Q: What does ML-r²SCAN give for Sm2HfO5 [Pnma]?
A: The transverse speed of sound is 2.91 km/s.

Task: estimate the ML-r²SCAN+rVV10 result for CsYCdTe3 [Cmcm].
Answer: transverse speed of sound 1.65 km/s

Task: estimate the ML-r²SCAN result for Mg5Ti4Sc [P4/mmm].
Answer: transverse speed of sound 3.60 km/s

Task: estimate the ML-r²SCAN result for GeP₁₂S₂₀ [Pbcm].
Answer: transverse speed of sound 1.93 km/s